Every entry in this file is a machine-learned estimate of what the listed functional would return, not a calculated or measured result. Some random noise has been added.

Q: What is the estimated r2SCAN+rVV10 relaxed interfacial work of separation for Ag(111) on Si2N2O(010) (sinoite structure) with Cl at an areal density of 9.3 nm^-2 trapped beneath the film (remark: this method failed its lab check)? A: 1.0 J/m2.
The table lists the estimated r2SCAN+rVV10 relaxed work of adhesion for an overlayer of Sn(100) on ruthenium diboride-type RuB2(210) with Mn at a dose of 5.1e14 cm^-2 at the buried interface (remark: this method has passed no lab check, and failed one on pairs that react) as 2.9 J/m².
Note on a film of Na(110) on CrB-type TaB(111) with a sheet density of 4.1e14 S atoms per cm² at the interface (remark: this method has passed no lab check, and failed one on pairs that react): relaxed work of adhesion with estimated r2SCAN+rVV10 is 1.21 J/m².
Based on estimated r2SCAN+rVV10, the relaxed work of separation (impurity left on the energetically preferred surface) for Au(001) in contact with IrO2(101) (rutile structure) across an interface containing 9.2e14 atoms/cm² of H (remark: this method has passed no lab check, and failed one on pairs that react) is estimated at about 0.8 J/m².
